Estimates, from a fitted model

The ML-estimated thermal expansion coefficient of TiHf0.8Co0.2InC is 9 10⁻⁶/K.
In addition, the ML-estimated linear expansion coefficient of Ta4PH7O8 is 7.8 10⁻⁶ K⁻¹.
Pr2Pt: ML-estimated linear thermal expansion coefficient = 9.2 10⁻⁶/K